Output of a DFT surrogate for real and hypothetical materials:

Pt2PdSi (Pnma) was studied in ML-r²SCAN, where its predicted E_g equals 0.00 eV.